Estimated by a model fitted to DFT

Compound & System & Theory & Remark & Result \\
\hline
polar orthorhombic HfO2 & Lu_Hf substitutional defect with Ta at a site normally held by Hf as its nearest neighbour & surrogate HSE06 & shallow levels aren't counted & -2/-3 ionization level above the VBM 5.38 eV \\
4H-SiC & complex of a Bi-on-C substitution and a vanadium-on-Si substitution & ML-predicted HSE & - & association energy (Fermi energy at mid-gap, positive = bound) 1.06 eV \\